{"formula": "LaSiY", "sg": "I4/mmm", "case": "pair of La_Y and Y_La antisite defects, charge: 0", "xc": "ML-r²SCAN", "E_f (close antisite pair) [eV]": 0.36}
{"formula": "CoRh3", "sg": "Pm-3m", "case": "pair of Rh_Co and Co_Rh antisite defects, charge: 0", "xc": "ML-r²SCAN", "E_f (close antisite pair) [eV]": 0.15}
{"formula": "La3Al2CrO9", "sg": "C2", "case": "Al and Cr on each other's sites, charge: 0", "xc": "ML-r²SCAN", "E_f (close antisite pair) [eV]": 0.19}
{"formula": "Al3Nd3O12Sc2", "sg": "Ia-3d", "case": "pair of Al_Sc and Sc_Al antisite defects, charge: 0", "xc": "ML-r²SCAN", "E_f (close antisite pair) [eV]": 1.11}